Properties predicted by machine learning for known or invented materials.

* Ru5VNb2B2 (space group P4/mbm, No. 127), (100) surface: ML-RPBE H adsorption energy (RPBE) -0.86 eV
* glassy TiHfSiOx (Ti:Hf:Si = 65:19:16): ML-r²SCAN+rVV10 (remark: a learned potential made the glass) dens. 4.74 g/cm3
* CuFrSb2S4 (space group C2/m, No. 12): ML-r²SCAN+rVV10 G-modulus 12.6 GPa
* In3AsSe2S (space group Cm, No. 8), In hopping between interstitial positions, ion charge: 1, path: the easiest: ML-r²SCAN on a learned potential's paths migration energy barrier 0.64 eV
* In0.25Ga0.75As0.4375P0.5625–Ga0.9375Al0.0625As heterointerface on GaP0.375Sb0.625(001): ML-HSE06 + SOC (remark: this method failed a lab check) CBM of Al0.0625Ga0.9375As relative to In0.25Ga0.75As0.4375P0.5625 -0.08 eV
* Pt2ONSeF (space group P21/c), (10-1) surface: ML-r²SCAN+rVV10 surface energy σ 0.66 J/m²
* Al0.875In0.125P–In0.25Al0.75As0.1875P0.8125 heterointerface on GaAs(110): ML-HSE06 + SOC (remark: this method failed a lab check) CBM of In0.25Al0.75As0.1875P0.8125 relative to In0.125Al0.875P 0.11 eV
* K2GeSe3 (space group P-1, No. 2), Cr_Ge, in the growth environment that most promotes this defect: ML-r²SCAN+rVV10 with HSE06 band edges (remark: further charges may be stable) formation energy for EF in the middle of the band gap 0.72 eV
* GaRbH3 (space group P-1, No. 2): ML-r²SCAN E_form -0.23 eV per atom
* Cu9Mg2Dy (space group P63/mmc, No. 194), (0001) surface: ML-r²SCAN surface energy σ 1.45 J/m²
* NbAg3Se2O2 (space group Cmm2, No. 35), V_Nb, in the growth environment that most promotes this defect: ML-r²SCAN+rVV10 with HSE06 band edges (remark: further charges may be stable) formation energy for EF in the middle of the band gap 3.02 eV
* GaAsO4 (gallium arsenate) (space group P3121, No. 152), Mo_As: ML-HSE06 (remark: further charges may be stable) ε(0/1+) − Ev 4.24 eV